Neural-network predictions for possibly hypothetical materials (not first-principles results)

Within ML-r2SCAN, ordered Ca0.5Ba0.5Ir2 (space group F-43m, #216) is found to have an interband ε2 (0.5 eV) of 41.5.

ZrV2Mo (space group Immm, #71) was studied in ML-r2SCAN, where its interband ε2 (0.5 eV) equals 81.

Ca2Ag3InSn4 (space group P-4m2, #115) was studied in ML-r2SCAN, where its interband ε2 (0.5 eV) equals 29.7.

Within ML-r2SCAN, Mn3Sn2Se2 (space group R-3m) is found to have an interband ε2 (0.5 eV) of 44.2.